Machine-learning estimates, not calculations

With estimated r²SCAN+rVV10, we obtain for Rh(111) in contact with LaAlO₃(112̄0) (remark: this method failed a lab check: a work of adhesion's change between two substrates) a reversible work per unit area to separate the interface into two free surfaces of 1.5 J/m2.
With estimated r²SCAN+rVV10, we obtain for CdGeAs₂(100) with an Au(100) overlayer (remark: this method failed a lab check: work of separation) a work per unit area to separate the interface into two free surfaces of 1.5 J/m2.
Calculations on Cr(110) on V-ended V3Si(001) (A15 structure) with estimated r²SCAN+rVV10 (remark: this method has passed no lab check, and failed one on pairs that react) yield a reversible work per unit area to separate the interface into two free surfaces of 4.1 J/m2.
With estimated r²SCAN+rVV10, we obtain for Pd₂Si(101̄0) with a Cu(111) overlayer a work per unit area to separate the interface into two free surfaces of 3.1 J/m2.
Calculations on Ba(110) in contact with β-silicon nitride-structured Si₃N₄(101̄0) with estimated r²SCAN+rVV10 (remark: this method failed its lab check) yield a reversible work per unit area to separate the interface into two free surfaces of 1.4 J/m2.
With estimated r²SCAN+rVV10, we obtain for Nb(110) with a WN(101̄0) overlayer a work per unit area to separate the interface into two free surfaces of 4.1 J/m2.
Calculations on CaF₂(110) with an Ir(100) overlayer with estimated r²SCAN+rVV10 (remark: this method failed a lab check: work of separation) yield a work per unit area to separate the interface into two free surfaces of 0.6 J/m2.
With estimated r²SCAN+rVV10, we obtain for Fd-3m CoAl2O4(100) on Pm-3m KZnF3(100) a work per unit area to separate the interface into two free surfaces of 2.2 J/m2.
With estimated r²SCAN+rVV10, we obtain for CuInS₂(101) with an Al(110) overlayer (remark: this method failed a lab check: work of separation) a work per unit area to separate the interface into two free surfaces of 1.1 J/m2.
Calculations on Ca₂Sn(100) with a LuPd(100) overlayer with estimated r²SCAN+rVV10 (remark: this method failed a lab check: work of separation) yield a work per unit area to separate the interface into two free surfaces of 1.6 J/m2.
Calculations on NdPt₂(110) with a LaMg₃(110) overlayer with estimated r²SCAN+rVV10 yield a work per unit area to separate the interface into two free surfaces of 3 J/m2.
With estimated r²SCAN+rVV10, we obtain for LaRhO₃(110) with a WN(0001) overlayer (remark: this method failed a lab check: work of separation) a work per unit area to separate the interface into two free surfaces of 3.2 J/m2.
With estimated r²SCAN+rVV10, we obtain for V₂B₃(010) with a RuO₂(100) overlayer a work per unit area to separate the interface into two free surfaces of 5.1 J/m2.
With estimated r²SCAN+rVV10, we obtain for I4/mmm NbGa3(112) on R-3c Ga2O3(01-12) (remark: this method failed a lab check: work of separation) a work per unit area to separate the interface into two free surfaces of 1.7 J/m2.
With estimated r²SCAN+rVV10, we obtain for Ag₃Sn(100) with a TiGe₂(010) overlayer a work per unit area to separate the interface into two free surfaces of 1.8 J/m2.
Calculations on SrHBr(001) with a BaPbO₃(121) overlayer with estimated r²SCAN+rVV10 yield a work per unit area to separate the interface into two free surfaces of 0.5 J/m2.